Machine-learning estimates for real and hypothetical materials (not simulated directly):

compound, symmetry, system, functional, remark, result
SnCs2Si3As6, C2/c, "pair of Cs_Sn and Sn_Cs antisite defects, charge: 0", ML-r²SCAN+rVV10, -, E_f (close antisite pair) 3.2 eV
Zr3Pb2B4, P-6m2, -, ML-vdW-DF3-opt2, -, estimated band-gap energy 0.0 eV
GaZnCu2, P4/mmm, -, ML-r2SCAN, -, estimated band-gap energy 0.0 eV
Co3Zr3SiP2, P-62m, -, ML-PBEsol, -, G-modulus 106 GPa
ZnBa4O5(21-30) surface, P-6, -, an ML model of the study of adsorption in HSE06+D4 (starting from r²SCAN's structures), -, ΔE_ads of F (HSE06-D4) -0.4 eV
BaBAsO5, P3121, "neutral B vacancy defect, B-rich regime", ML-r2SCAN, -, E_f 9.3 eV
Fm-3m HgF2(111) on Fddd Sc2Se3(001), -, -, ML-r²SCAN+rVV10 with HSE06 band edges, -, valence-band offset (HgF2 minus Sc2Se3) -2.5 eV
(SiO2)0.649(Al2O3)0.311(Nb2O5)0.041 glass, -, -, ML-r²SCAN+rVV10, a learned potential made the glass, E 88 GPa
ZnPtAu2, P21/m, -, "ML-r²SCAN, from the Fermi surface", -, mean free-carrier plasma frequency ω_pl 6.8 eV
Bi8Rh5, P2/m, "neutral Bi vacancy defect, Bi-rich regime", ML-r²SCAN+rVV10, -, E_f 1.8 eV
Mg9Be2Si2AsP9, P1, -, ML-r2SCAN, -, effective mass (holes) 0.9 mₑ
ScRbFr2Cl6, Fm-3m, -, ML-r²SCAN+rVV10, -, effective mass (holes) 3 mₑ
La0.81Al0.19O0.136N0.909 glass, -, -, ML-r²SCAN with HSE06's shift, a learned potential made the glass; this method failed a lab check, estimated Tauc bandgap E_g 2.6 eV
cubic CaSe(100) grown on zircon-type HfSiO4(100), -, -, ML-r²SCAN+rVV10, this method failed a lab check, interface separation energy 0.7 J m⁻²
(La2O3)0.481(HfO2)0.356(GeO2)0.163 glass, -, -, ML-r²SCAN with HSE06's shift, a learned potential made the glass; this method failed a lab check, estimated Tauc bandgap E_g 5.2 eV
SnPtO3, R-3, -, ML-HSE06, -, ε_inf 5.3